Estimates for ideal, clean interfaces

| formula | theory | remark | work of separation W_sep [J/m²] |
|---|---|---|---|
| Pm-3m AuZn(111)/Pm-3m Cu3Au(110) interface | ML-predicted r²SCAN+rVV10 | - | 2.8 |
| Al(111)–BeAl2O4(101) interface | ML-predicted r²SCAN+rVV10 | this method failed a lab check: a work of adhesion's change between two substrates | 1.1 |
| P4/mbm Ta3B2(110)/Fddd TiGe2(001) interface | ML-predicted r²SCAN+rVV10 | - | 4.3 |
| R-3m Bi(0001)/Pm-3m TlBr(100) interface | ML-predicted r²SCAN+rVV10 | this method failed a lab check: work of separation | 0.3 |